# A fitted model's guesses for possibly hypothetical materials (not calculations)

Zr2ZnGe (Fm-3m) by ML-r2SCAN -> real part of the relative permittivity at 633 nm 4
Nb2BiSbTe4Se4 (Amm2) by ML-r2SCAN+rVV10 -> real part of the relative permittivity at 633 nm 12
Sn10Sb5Te6Se15 (P-62m) by ML-r2SCAN+rVV10 -> real part of the relative permittivity at 633 nm 17
Fr2Cu2VTe4 (C222) by ML-r2SCAN+rVV10 -> real part of the relative permittivity at 633 nm 9
Sr5La5Bi2Se10 (C2/m) by ML-r2SCAN -> real part of the relative permittivity at 633 nm 5
LaGa3Au (P21/m) by ML-r2SCAN -> real part of the relative permittivity at 633 nm -4
La12Sc4Sn3MoS12 (P4/mmm) by ML-r2SCAN+rVV10 -> real part of the relative permittivity at 633 nm 2
Ta15Ti2Rh3W3 (P1) by ML-r2SCAN -> real part of the relative permittivity at 633 nm -2
Y2Al9Si3Sn3Pd18 (I-4m2) by ML-r2SCAN -> real part of the relative permittivity at 633 nm -4
AlCo2Cu2Pt4Au (P4/nmm) by ML-r2SCAN -> real part of the relative permittivity at 633 nm -9
scandium antimonide (Fm-3m) by ML-r2SCAN+rVV10 -> real part of the relative permittivity at 633 nm 8
Y12TiIn3 (P4/mmm) by ML-r2SCAN -> real part of the relative permittivity at 633 nm -5